Surrogate-model predictions:

formula  symmetry  method  electron density of states mass [m_e]
rhombohedral Rb₄ZnP₂  R3̄m, no. 166  ML-r²SCAN+rVV10  0.28